Machine-learning estimates, not calculations

Crystal	Method	Work of separation W_sep [J/m²]
film of Ti₂AlN(101̄0) (P6₃/mmc) on HfH₂(112) (I4/mmm)	estimated r2SCAN+rVV10	1.7